Surrogate-model predictions

crystal & functional & remark & interface separation energy [J/m^2] \\
\hline
Fm-3m Rh(100) on Fm-3m NiO(100) & ML-r²SCAN+rVV10 & this method failed a lab check: work of separation & 1.7 \\
rock-salt potassium fluoride (100) deposited on cubic cadmium fluoride (110) & ML-r²SCAN+rVV10 & - & 0.8 \\
Fm-3m Au(111) on Pnma NiGe(101) & ML-r²SCAN+rVV10 & - & 2.3 \\
marcasite-type copper diselenide (010) deposited on fcc rhodium(100) & ML-r²SCAN+rVV10 & - & 3.1 \\